Estimates for ideal, clean interfaces

Hf5Si3(0001) [P6_3/mcm]/silicon(111) [Fd-3m]
functional: ML-predicted r2SCAN+rVV10
remark: this method failed a lab check: work of separation
ideal work of separation (W_sep): 3.4 J/m^2

TaMoN(001) [P4/nmm]/silicon diselenide (010) [Ibam]
functional: ML-predicted r2SCAN+rVV10
remark: this method failed a lab check: work of separation
ideal work of separation (W_sep): 0.7 J/m^2

erbium(0001) [P6_3/mmc]/holmium monotelluride (100) [Fm-3m]
functional: ML-predicted r2SCAN+rVV10
ideal work of separation (W_sep): 1.8 J/m^2

Fm-3m LaH2(111) on F-43m AlP(111)A
functional: ML-predicted r2SCAN+rVV10
remark: this method failed a lab check: work of separation
ideal work of separation (W_sep): 1.8 J/m^2

ErMg(110) [Pm-3m]/HgCdTe2(100) [P-4m2] [zincblende (110)]
functional: ML-predicted r2SCAN+rVV10
remark: this method failed a lab check: work of separation
ideal work of separation (W_sep): 2 J/m^2

pentavanadium trisilicide (101) [I4/mcm]/dimolybdenum carbide (111) [Pbcn]
functional: ML-predicted r2SCAN+rVV10
ideal work of separation (W_sep): 5 J/m^2

Nb3B2(100) [P4/mbm]/TcP3(100) [Pnma]
functional: ML-predicted r2SCAN+rVV10
remark: this method failed a lab check: work of separation
ideal work of separation (W_sep): 3.3 J/m^2

Fm-3m Al(100) on Pm-3m NdB6(111)
functional: ML-predicted r2SCAN+rVV10
ideal work of separation (W_sep): 1.4 J/m^2